Machine-learning estimates:

Task: estimate the ML-r2SCAN+rVV10 shifted to the HSE06 gap result for Be(BH4)2 (C2/c).
Answer: birefringence at 589 nm 0.038

Task: estimate the ML-DFT (r2SCAN) result for Y2Pd4AlSn3 (P-4m2).
Answer: unscreened plasma energy of free electrons 4.87 eV

Task: estimate the ML-r2SCAN+rVV10 with HSE06 band edges result for the Se$_{Ga}$ defect in LiGaSe$_{2}$ (#122) (at the chemical potential limit most favorable to the defect) (remark: further charges may be stable).
Answer: formation energy with Fermi level at valence band top (charge -1) 3.31 eV

Task: estimate the ML-r2SCAN+rVV10 with HSE06 band edges result for the BeO$_{2}$H$_{2}$(001)/LaAsTe(001) interface.
Answer: conduction offset (film less substrate) 2.04 eV